Estimated by a model fitted to DFT

2H-S₂W, Re on the W site adjacent to Ti on the W site by estimated HSE06 → pairing energy ((Re_{W}–Ti_{W})[-] from Re_{W}[+] + Ti_{W}[2-], isolated defects minus complex) 0.98 eV
CuAu-type As₂GaIn, Ni on the Ga site adjacent to Sn on the In site, an ordered alloy by ML-predicted HSE06 → pairing energy ((Ni_{Ga}–Sn_{In})[0] from Ni_{Ga}[-] + Sn_{In}[+], isolated defects minus complex) 0.21 eV